Wherever a method is named below, the value is a machine-learned estimate of what it would give, not a calculation or measurement. Some random noise has been added.

According to ML-r²SCAN, the solute segregation energy (energy with the dopant at its preferred interface site less that with it in the semiconductor) for one Zn atom in an interstitial position at the interface between Sc3Si5 and Si(100) (remark: an idealized interface) equals about -2.35 eV.
Here the binding energy (positive if they attract) (between neutral defects) for the Ru_W-Pd_i associate in 2H-WSe2 (#194) is given by ML-HSE as about 0.7 eV.
The ML-HSE functional places the complex binding energy (neutral pair from neutral constituents, > 0 is attractive) for a zirconium–platinum defect pair (Zr_Si–Pt_Ge) in zinc-blende Si₀.₅Ge₀.₅ (ordered alloy phase) at about 1.3 eV.
The table lists the ML-r²SCAN film-substrate work of separation (including relaxation, with the impurity remaining on the surface where it is more stable) for an interface holding 4.3 atoms of Mg per square nanometre between Cu(111) and MoB2(10-14) (remark: not checked against measurements) as 1.6 J m-2.
When interstitial Au next to interstitial Co in zinc-blende CdTe (F-43m) is treated with ML-HSE, the binding energy (positive if they attract) (between neutral defects) is 1.55 eV.
The ML-HSE prediction for the pair binding energy (neutral pair from neutral constituents, positive if bound) of a pair made of arsenic replacing germanium and an interstitial niobium atom in zinc blende SiGe (an ordered alloy) is about 0.3 eV.
In the case of the Ga(010)/ThO2(110) interface after the addition of Mn at 0.50 monolayer coverage (remark: this method failed a lab check: a work of adhesion's change between two substrates), the relaxed work of separation (impurity left on the energetically preferred surface) from ML-r²SCAN+rVV10 is 0.95 J m-2.
Density functional theory with ML-r²SCAN puts the work of separation (relaxed, with the impurity staying on whichever surface gives the lower energy) for Ir(111) in contact with RuB2(110) across an interface containing a sheet density of 1.4e15 B atoms per cm² (remark: not checked against measurements) at 2.9 J m-2.
Based on ML-r²SCAN, the dopant segregation energy for a single Ru interstitial sitting between the Sc5Si3 film and the Si(111) surface (remark: an idealized interface) is estimated at -2.79 eV.
If you need the segregation energy (final minus initial energy as the dopant leaves the semiconductor interior for the best interface site) for Cr at an interstitial site at the interface between TiNi and SiGe(110) (remark: an idealized interface), ML-r²SCAN gives -2.55 eV.
Note that the ML-HSE association energy (isolated defects minus complex) for neutral pair from neutral constituents for Fe on Sn's site next to interstitial Pt in alpha-SnO (P4/nmm) is 1.2 eV.
If you need the binding energy (positive if they attract) (between neutral defects) for the (Ba_Ge–H_i) defect complex in zinc-blende Si0.5Ge0.5 (an ordered alloy), ML-HSE gives 2.52 eV.
For the Sc$_{\mathrm{Si}}$–W$_{\mathrm{i}}$ center in Si, we find the ML-HSE pairing energy for neutral defects (positive means attraction) to be about 2.1 eV.
We consider an interstitial F atom added to a vacancy with one In on neighbouring lattice sites in α-germanium, for which the ML-HSE incremental binding energy (separate cluster and interstitial minus the combined complex, all neutral) is about 1.8 eV.
The ML-r²SCAN number for the best-site segregation energy (interface minus semiconductor interior) of the Nb interstitial at the interface of Si(110) with an overlayer of V3Si (remark: an idealized interface) is about -1.99 eV.
When the Cd/Si(110) interface with an interstitial B atom (remark: an idealized interface) is treated with ML-r²SCAN, the interface segregation energy (lowest-energy interface site minus semiconductor bulk site) is -1.4 eV.
